Estimated by a model fitted to DFT

estimated r2SCAN+rVV10 run on Fm-3m PtIn2(111) on Cmcm SrSn(111) finished: ideal work of separation = 1.38 J m⁻²
estimated r2SCAN+rVV10 run on Mo(100) [Im-3m] covered by HfSi(210) [Pnma] finished: ideal work of separation = 3.93 J m⁻²